Estimates from a network trained on simulations for known or invented materials.

When SrZr$_2$Cu$_2$ (P4/mbm, no. 127) is calculated with ML-DFT (r2SCAN), the ⟨ε$_2$^inter⟩ (800–2500 nm) is 38.4. We ran ML-r2SCAN shifted to the HSE06 gap on MgCr2SnSe6 (R3) and found that its index of refraction at 589 nm for light polarized perpendicular to the c-axis is 3.79. When Ca$_3$Y$_9$Hf$_4$Ni$_{45}$Rh (Amm2, no. 38) is calculated with ML-DFT (r2SCAN), the spin polarization at the Fermi level is -41 %. When S on the In site in LiInS$_2$ (lithium indium disulfide) (I$\bar{4}$2d, no. 122) is calculated with ML-r2SCAN with HSE06 band edges (remark: further charges may be stable), the acceptor level (0/−) below E$_c$ is 1.53 eV. When Mn$_3$(AsO$_3$)(AsO$_4$)$_2$ (P1, no. 1) is calculated with ML-r2SCAN+U, the lowest energy among non-FM spin configurations, referenced to FM is -8 meV per magnetic atom. When C$_8$H$_{24}$As$_6$SbN$_2$RbS$_{12}$ (R$\bar{3}$, no. 148) is calculated with ML-r2SCAN+rVV10 shifted to the HSE06 gap, the absorption coefficient at 589 nm from direct transitions is 0.0 per μm. We ran ML-DFT (r2SCAN) on La$_3$Ni$_8$Sn (R3m, no. 160) and found that its luminous transmittance of a 10 nm thick film is 19.4 %. When Ba8CePd3Pt4 (P-1) is calculated with ML-DFT (r2SCAN), the R(550 nm) is 36.7 %.